# Properties predicted by machine learning for materials that may not exist (not calculations)

Crystal & Space group & Functional & Electron band mass [m_e] \\
\hline
Mg$_2$Sm$_2$GeO$_7$ & #113 & ML-r²SCAN & 0.45 \\
TiNi$_3$O$_5$ & #14 & ML-r²SCAN+U & 5.0 \\
Ti$_2$La$_3$LiO$_9$ & #2 & ML-r²SCAN & 3.3 \\
LiBaNbO4 & Cmcm & ML-r²SCAN & 0.91 \\